Surrogate-model predictions

When Re on Hf's site next to interstitial Fe in HfSiO4 (I41/amd) is calculated with ML-HSE (remark: shallow levels aren't counted), the trap level Et − Ev (2−/−) is 6.02 eV.

We ran surrogate HSE on the V(O)–Sb(Hf) pair in ordered Hf₀.₅Zr₀.₅O₂ (No. 7) (an ordered alloy) and found that its pair binding energy (energy released on pairing) for (Sb(Hf)-V(O))⁺ from Sb(Hf)⁺ + V(O)⁰ is 1.63 eV.

When the V(Zn)–Hf(Zn) pair in wurtzite zinc monoxide is calculated with surrogate HSE, the pair binding energy (energy released on pairing) for Fermi energy at the valence band edge is 0.47 eV.

When the Oᵢ–Cuᵢ pair in monoclinic hafnium(IV) oxide is calculated with ML-HSE (remark: shallow levels aren't counted), the trap level Et − Ev (2+/3+) is 0.64 eV.

When the Naᵢ–I(O) pair in monoclinic zirconium(IV) oxide (No. 14) is calculated with ML-HSE, the pair binding energy (energy released on pairing) for (I(O)-Naᵢ)⁵⁺ from I(O)³⁺ + Naᵢ⁺ + h⁺ is -0.23 eV.

We ran ML-estimated r²SCAN on Ga migration by the vacancy mechanism in AlAs (F-43m) (zinc-blende, on Al's site, paired with a vacancy of Al, charge -3) and found that its migration barrier is 1.92 eV.

We ran estimated HSE on the Cᵢ–Si(W) pair in 2H-tungsten(IV) selenide (remark: shallow levels aren't counted) and found that its trap level Et − Ev (0/+) is 0.02 eV.

We ran ML-predicted HSE on the Te(Sb)–Sr(Ga) pair in cubic gallium(III) antimonide and found that its pair binding energy (energy released on pairing) for (Sr(Ga)-Te(Sb))⁰ from Sr(Ga)⁻ + Te(Sb)⁺ is 0.55 eV.

We ran ML-predicted HSE on the Liᵢ–Gaᵢ pair in monoclinic gallium sesquioxide and found that its pair binding energy (energy released on pairing) for (Gaᵢ-Liᵢ)⁴⁺ from Gaᵢ³⁺ + Liᵢ⁺ is -0.84 eV.

We ran ML-predicted HSE on the Ge(Al)–Be(Al) pair in theta-aluminum(III) oxide and found that its pair binding energy (energy released on pairing) for neutral pair from neutral constituents is 5.11 eV.

We ran ML-estimated HSE on Na on Ga's site next to interstitial H in zinc-blende GaAs (F-43m) and found that its pair binding energy (energy released on pairing) for (Na(Ga)-Hᵢ)⁰ from Na(Ga)⁻ + Hᵢ⁺ is 1.09 eV.

When the Mn(Ge)–Be(Ge) pair in quartz-type germanium(IV) oxide is calculated with surrogate HSE, the pair binding energy (energy released on pairing) for (Be(Ge)-Mn(Ge))²⁻ from Be(Ge)²⁻ + Mn(Ge)⁰ is 0.4 eV.